Surrogate-model predictions

compound; space group; case; theory; result
alpha-Al2O3; -; Ga on Al's site next to interstitial Cr; ML-predicted HSE06; association energy for Ga_Al(0) + Cr_i(+3) → Ga_Al–Cr_i(+3) 0.11 eV
bulk 2H-WSe2; -; Ti on the W site beside Mg on the W site; estimated HSE06; binding energy (positive if they attract) (Mg_W(-1) + Ti_W(-1) → Mg_W–Ti_W(-2)) 0.22 eV
CuAu-I ordered InGaAs2; -; complex of Hf occupying one Ga site and Ti at a site normally held by In at nearest-neighbour separation, an ordered alloy; ML-predicted HSE06; Fermi-level-dependent binding energy at the conduction band's bottom -0.22 eV
monoclinic HfO2; -; Be on Hf's site next to Sn on Hf's site; estimated HSE06; energy released by the reaction Be_Hf(+2) + Sn_Hf(0) → Be_Hf–Sn_Hf(+2) 0.38 eV
InGaZnO4; P2/m; nearest-neighbor pair of a nitrogen atom occupying an oxygen site and aluminum at an indium site, an ordered alloy; estimated HSE06; E_B (neutral) -0.03 eV
fluorite CaF2; -; C substituting for F as a nearest neighbour of a single F vacancy; surrogate HSE06; binding energy of the +2 complex 0.25 eV
bixbyite Y2O3; -; Be on Y's site next to interstitial Co; surrogate HSE06; binding energy of the complex formed via Be_Y(-1) + Co_i(0) → Be_Y–Co_i(-1) 0.92 eV
wurtzite ZnO; P63mc; complex of Nb in place of one Zn atom and a missing O atom; estimated HSE06; complex binding energy with E_F at mid-gap -0.72 eV
cubic In2O3; -; substitutional P on the In site in the first coordination shell of substitutional Si on the In site; estimated HSE06; binding energy (positive if they attract) (between neutral defects) 0.84 eV
cubic Sc2O3; -; vanadium at an interstitial site complexed with a C substitutional on O; ML-estimated HSE06; E_bind (positive if bound) for (C_O-vanadium_i)^{8+} from C_O^{6+} + vanadium_i^{2+} -2.11 eV
rhombohedral LaAlO3; -; Si substituting for O next to Y replacing a La atom; surrogate HSE06; binding energy (positive if they attract) (Si_O(+4) + Y_La(0) → Si_O–Y_La(+4)) 0.45 eV
ZrSiO4; I41/amd; complex of Zr substituting for O and a missing Si atom; surrogate HSE06; stabilization energy of the pair in Zr_O(+2) + v_Si(-1) → Zr_O–v_Si(+1) 8.99 eV
wurtzite GaN; P63mc; N-on-Ga substitution and one As atom in place of a host Ga atom on neighbouring sites; estimated HSE06; binding energy (positive if they attract) (between neutral defects) 1.61 eV
4H-SiC; -; substitutional Cl on the Si site paired with the Cl_i defect at nearest-neighbour distance; ML-HSE06; charge-conserving binding energy for Cl_Si(0) + Cl_i(-1) → Cl_Si–Cl_i(-1) 2.17 eV
α-SnO; -; C_O-Na_i complex; estimated HSE06; binding energy for E_F pinned at the valence band's top -0.35 eV
orthorhombic Si2N2O; -; Cl-on-O substitution as a nearest neighbour of the La-on-Si substitution; surrogate HSE06; binding energy of the -2 complex 0.05 eV
cubic BAs; F-43m; Al atom occupying a B site next to a vacant B site; ML-HSE06; binding energy for Al_B(0) + v_B(-2) → Al_B–v_B(-2) 0.51 eV
bulk 2H-WS2; -; complex of substitutional In on the W sublattice and an In atom occupying a W site; estimated HSE06; fixed-charge binding energy (q = -3) -0.91 eV
Hf0.5Zr0.5O2 in hafnia's polar orthorhombic form, with Hf and Zr in alternate (001) planes; -; nearest-neighbor pair of W substituting for Hf and Mg in place of one Zr atom; estimated HSE06; energy gain upon Mg_Zr(-2) + W_Hf(0) → Mg_Zr–W_Hf(-2) 0.11 eV
silicon; -; interstitial Be as a nearest neighbour of one N atom in place of a host Si atom; ML-estimated HSE06; binding energy for E_F pinned at the conduction band's bottom 1.66 eV
anatase TiO2; -; In occupying one Ti site as a nearest neighbour of Zr on the Ti sublattice; ML-predicted HSE06; binding energy for In_Ti(-1) + Zr_Ti(0) → In_Ti–Zr_Ti(-1) -0.05 eV
periclase (MgO); -; Al on Mg's site next to interstitial Ni; surrogate HSE06; fixed-charge binding energy (q = +2) -0.3 eV
cuprite Cu2O; -; single Ca atom replacing Cu as a nearest neighbour of the Na_i defect; estimated HSE06; energy gain upon Ca_Cu(-1) + Na_i(+1) → Ca_Cu–Na_i(0) 0.76 eV
monoclinic Ga2O3; -; nearest-neighbour pair of Sn substituting for Ga and N on the O sublattice; ML-predicted HSE06; energy released by the reaction N_O(0) + Sn_Ga(+1) → N_O–Sn_Ga(+1) -0.01 eV
wurtzite BeO; -; nearest-neighbour configuration of B at a site normally held by Be and K at an interstitial site; estimated HSE06; neutral-state association energy 4.04 eV
wurtzite AlN; P63mc; substitutional Ba on the Al sublattice paired with Ca replacing an Al atom; ML-predicted HSE06; pair binding energy at total charge -2 -0.34 eV
cubic BN; -; interstitial O atom in the first coordination shell of a single Zn atom replacing B; ML-HSE06; binding energy of the neutral pair 0.58 eV
bulk 2H-MoS2; -; Be replacing a Mo atom paired with a Cu interstitial; surrogate HSE06; binding energy of the 0 complex 1.13 eV
zinc-blende GaAs; -; nearest-neighbour pair of the Ga-on-As substitution and P substituting for As; ML-HSE06; charge-conserving binding energy for Ga_As(0) + P_As(0) → Ga_As–P_As(0) 0.23 eV
β-Si3N4; -; extra Be atom between lattice sites next to the O interstitial; ML-predicted HSE06; charge-conserving binding energy for Be_i(+2) + O_i(-1) → Be_i–O_i(+1) 2.35 eV
quartz (SiO2); P3221; interstitial F next to a Li_i interstitial; ML-HSE06; binding energy, neutral complex from neutral partners 6.88 eV
rutile GeO2; -; Zn-on-Ge substitution and one Li atom in an interstitial position side by side; surrogate HSE06; binding energy associated with Zn_Ge(-2) + Li_i(+1) → Zn_Ge–Li_i(-1) 1.27 eV